Crystal, Functional, Remark, Unrelaxed work of separation [J/m²]
"Pt3W on an a-Al2O3 substrate, interfacial oxygen 2 nm⁻²", ML-r²SCAN, a learned potential made the glass, 1.98
crystalline Tc3WC4 on an a-Al2O3 substrate, ML-r²SCAN, a learned potential made the glass, 1.04